# Approximate values from a learned model for known or invented materials

Formula & Symmetry & Functional & Young's modulus [GPa] \\
\hline
scandium monotelluride & P-3m1, no. 164 & ML-DFT (r2SCAN) & 73 \\
intermetallic TcZn2Al & P42/mnm, no. 136 & ML-r2SCAN+rVV10 & 213 \\
Sc5InSn3 & P63/mcm & ML-DFT (r2SCAN) & 109 \\
NiFeInO4 & P21/m & ML-r2SCAN+U & 166 \\
Co4Sc6S3 (cobalt scandium sulfide) & C2221, no. 20 & ML-DFT (r2SCAN) & 138 \\
Co2NiSb (cobalt nickel antimonide) & P-3m1, no. 164 & ML-DFT (r2SCAN) & 118 \\
intermetallic La2Pt2Au3 & C2/m, no. 12 & ML-DFT (r2SCAN) & 75 \\
Sr2AgC (strontium silver carbide) & Cmcm, no. 63 & ML-DFT (r2SCAN) & 46 \\
YLiSnSe3 (yttrium lithium tin selenide) & P3m1, no. 156 & ML-r2SCAN+rVV10 & 60 \\
SmPd2Ge (samarium palladium germanide) & Pnma, no. 62 & ML-DFT-LDA & 121 \\
Ho3Te2S2 & C2/m, no. 12 & ML-r2SCAN+rVV10 & 84 \\
V3FePdS8 (vanadium iron palladium sulfide) & P1, no. 1 & ML-r2SCAN+rVV10 & 80 \\
Ba4LaHg3O12 (barium lanthanum mercury oxide) & C2/m, no. 12 & ML-DFT (r2SCAN) & 73 \\
intermetallic CdPd6 & R-3, no. 148 & ML-r2SCAN+rVV10 & 135 \\
ScHfN2 (scandium hafnium nitride) & R-3m, no. 166 & ML-DFT (PBEsol) & 451 \\
intermetallic V2Cr3Ir3 & Amm2, no. 38 & ML-DFT (r2SCAN) & 326 \\